crystal; functional; remark; VBO (first layer relative to the second layer) [eV]
In0.6875Al0.3125As0.5625P0.4375/InP on GaAs0.3125P0.6875(001); ML-HSE06 + spin-orbit coupling; this method failed a lab check; 0.1
Cd0.75Mg0.25S0.6875Te0.3125/In0.1875Al0.5625Ga0.25Sb on Zn0.125Cd0.875Se(001); ML-HSE06 + spin-orbit coupling; this method failed a lab check; -1.3
InAlSb (In content 62.5%)/InPSb (Sb content 43.75%) on a (001) InAs0.9375Sb0.0625 substrate; ML-HSE06 + spin-orbit coupling; this method failed a lab check; 0.4
GaAsP (P content 31.25%)/GaAsSb (Sb content 18.75%) on a (001) Si substrate; ML-HSE06 + spin-orbit coupling; this method failed a lab check; -0.5